Crystal & Symmetry & System & Functional & Remark & Result \\
\hline
monoclinic Cu$_{2}$SiS$_{3}$ & Cc & N$_\text{Si}$ defect, in the growth that favours it most & ML-r²SCAN with HSE06 band edges & further charges may be stable & energy of defect formation with the Fermi level at the gap centre 3.71 eV \\
monoclinic B$_{2}$MgPtO$_{6}$ & P2$_{1}$/c & O$_\text{i}$ defect, in the growth that favours it most & ML-r²SCAN with HSE06 band edges & further charges may be stable & energy of defect formation with the Fermi level at the gap centre 3.93 eV \\
monoclinic PdSiS$_{3}$ & C2/m & Si$_\text{S}$ defect, in the growth that favours it most & ML-r²SCAN+rVV10 with HSE06 band edges & further charges may be stable & energy of defect formation with the Fermi level at the gap centre 3.37 eV \\
monoclinic La$_{4}$Al$_{2}$O$_{9}$ & P2$_{1}$/c & Mg$_\text{La}$ defect, in the growth that favours it most & ML-r²SCAN with HSE06 band edges & further charges may be stable & energy of defect formation with the Fermi level at the gap centre 1.46 eV \\
Sr5Se4S & Immm & interstitial Sr, in the growth that favours it most & ML-r²SCAN+rVV10 with HSE06 band edges & further charges may be stable & energy of defect formation with the Fermi level at the gap centre 1.85 eV \\
monoclinic Cu$_{2}$GeS$_{3}$ & Cc & Fe$_\text{i}$ defect & an ML model of the study of a defect (r²SCAN, against HSE06's band edges) & further charges may be stable & defect formation energy at mid-gap under the most favorable growth conditions 2.52 eV \\
monoclinic Cu2Al2Te3Se & C2 & Er atom occupying a Cu lattice site, at the chemical potential limit most favorable to the defect & ML-r²SCAN+rVV10 with HSE06 band edges & further charges may be stable & energy of defect formation with the Fermi level at the gap centre 3.43 eV \\
tetragonal MgAs$_{2}$ & I4$_{1}$22 & Si$_\text{As}$ defect, in the growth that favours it most & ML-r²SCAN with HSE06 band edges & further charges may be stable & energy of defect formation with the Fermi level at the gap centre 1.84 eV \\